interface of Ga0.9375Al0.0625Sb with AlSb0.4375As0.5625, strained to GaSb (001)
functional: ML-HSE06 with spin–orbit coupling
remark: this method failed a lab check
valence band offset Ev(Al0.0625Ga0.9375Sb) − Ev(AlAs0.5625Sb0.4375): 0.6 eV

trigonal Ir7N2 [P-3m1, #164], iridium–nitrogen anti-site defect pair, charge: 0
functional: ML-r2SCAN
formation energy of a pair of neighbouring anti-site defects: 2.5 eV

tetragonal AgHg2BS4 [I-4, #82], (103) surface
functional: ML-r²SCAN+rVV10
E_surf: 0.4 J/m²

monoclinic HfRu2Se3S3 [P2_1/m, #11]
functional: ML-r²SCAN+rVV10
remark: without LO-TO splitting
maximum zone-center phonon frequency (no LO-TO splitting): 400 cm-1

triclinic Ba2BiAsS5 [P1, #1], absolute temperature 300 K
functional: ML-r²SCAN+rVV10
lattice contribution to thermal conductivity in the isotopically pure limit: 0.7 W/(m·K)

Y2Er3InS9 [Pnnm]
functional: ML-r²SCAN+rVV10
static dielectric constant: 18

hexagonal zirconium(0001)/hexagonal zinc oxide (11-20) interface
functional: ML-r²SCAN+rVV10
remark: this method failed a lab check
interfacial work of separation: 3.5 J/m²

interface of gallium antimonide with Ga0.75Al0.25Sb, strained to InAs (001)
functional: ML-HSE06 with spin–orbit coupling
remark: this method failed a lab check
conduction band offset Ec(Al0.25Ga0.75Sb) − Ec(GaSb): 0.2 eV

NaVFePO7 [Pna21]
functional: ML-r²SCAN+U
shear modulus G: 40 GPa

P213 RuSi(100) on P213 ZrOS(110), fit 2
functional: ML-r²SCAN+rVV10
remark: this method failed a lab check
interfacial work of separation: 1.5 J/m²

F-43m HoAuSn(110) on C2/m Y2Si2O7(110)
functional: ML-r²SCAN+rVV10
remark: this method failed a lab check
interfacial work of separation: 1.1 J/m²

tetragonal TeO3 [P4/nmm, #129]
functional: ML-r2SCAN
bulk elastic modulus: 136 GPa

melt-quenched amorphous S-Te-As-Sc (27 at.% Te, 24 at.% As and 4 at.% Sc, balance S)
functional: ML-r²SCAN+rVV10
remark: a learned potential made the glass
density: 4.0 g/cm³

GaSb/Al0.5625Ga0.4375P0.1875Sb0.8125 on In0.75Al0.25As(001)
functional: ML-HSE06 with spin–orbit coupling
remark: this method failed a lab check
conduction band offset Ec(Al0.5625Ga0.4375P0.1875Sb0.8125) − Ec(GaSb): 0.1 eV

Ba3Ca2O5 [P3], (0001) surface
functional: ML-r²SCAN+rVV10
ionisation energy: 2.8 eV

crystalline ZrAlC2 on amorphous Al2O3
functional: ML-r2SCAN
remark: a learned potential made the glass
work of separation with slabs frozen at the interface geometry: 2.9 J/m²

film of copper monotelluride on germanium(001)
functional: ML-r2SCAN
γ_int: 0.4 J/m²

rhombohedral SrCaTa2O7 [R3, #146]
functional: ML-r2SCAN
shear modulus G: 75 GPa

orthorhombic AgCd2GaS4 [Pmn2_1, #31], substitutional selenium on the sulfur site
functional: an ML model of the study of a defect (r²SCAN, against HSE06's band edges, with one trapped carrier's self-interaction removed)
remark: further charges may be stable
energy of formation of the defect with the Fermi energy at the gap centre, in the growth limit that favours it: 0.1 eV

amorphous SiO2/HfO2 with an oxide layer of 75% Ag and 25% Nb
functional: ML-r2SCAN
remark: a learned potential made the glass; this method failed a lab check; the HfO2 is largely crystalline
Vt shift: -0.86 V

chalcopyrite BeGeAs2, (110) surface
functional: ML-r²SCAN+rVV10
ionisation energy: 5.3 eV

melt-quenched amorphous S-As-Ga (30 at.% As and 21 at.% Ga, balance S)
functional: an ML model of a learned potential
density: 3.5 g/cm³

SnBi2Te2S2 bilayer
functional: ML-r²SCAN+rVV10
remark: this method failed a lab check
work of adhesion: 0.29 J/m²

AgBiSeF2 [Cmcm]
functional: ML-r2SCAN
remark: without LO-TO splitting
maximum zone-center phonon frequency (no LO-TO splitting): 324 cm-1

monoclinic La3WO7 [P2_1/m, #11], tungsten–lanthanum anti-site defect pair, charge: 0
functional: ML-r²SCAN+U
formation energy of a pair of neighbouring anti-site defects: 3.5 eV

Tc3AuAl2Si3 [Pmmn]
functional: ML-HSEsol
predicted energy gap: 0.4 eV

orthorhombic La2Ir3Sn5 [Ibam, #72]
functional: ML-r2SCAN
shear modulus G: 43 GPa

orthorhombic MnHfF6 [Immm, #71]
functional: ML-PBEsol+U
remark: without LO-TO splitting
maximum zone-center phonon frequency (no LO-TO splitting): 641 cm-1

RuAsTe [P21], at 300 K
functional: ML-r²SCAN+rVV10
lattice contribution to thermal conductivity in the isotopically pure limit: 22 W/(m·K)

interface of GaP0.0625As0.9375 with GaP0.25As0.75, strained to InP (001)
functional: ML-HSE06 with spin–orbit coupling
remark: this method failed a lab check
valence band offset Ev(GaAs0.9375P0.0625) − Ev(GaAs0.75P0.25): 0.0 eV

melt-quenched amorphous S-Ge-Si (30 at.% Ge and 6 at.% Si, balance S)
functional: an ML model of a learned potential
density: 2.5 g/cm³

titanium disulfide/1L-WSi2N4 contact
functional: ML-r²SCAN+rVV10
unrelaxed interfacial cleavage energy: 0.3 J/m²